Crystal; Symmetry; Method; Effective mass (holes) [m₀]
Co3Cu4Ni3O10; C2/m; ML-r2SCAN meta-GGA; 3.4
Sr10Cu5TeMo4O30; C2/m; ML-r2SCAN meta-GGA; 2.89